Estimates from a network trained on simulations for possibly hypothetical materials (not simulated directly)

## Mg3BiN (Pm-3m), (111) face, from the bulk band edges
ML-HSE06 results
ionisation energy: 5.05 eV

## Al2SnSe (I-42d), Sn_{Se}
ML-DD-RSH-CAM results
remark: further charges may be stable
(0/1-) level relative to the valence band maximum: 0.70 eV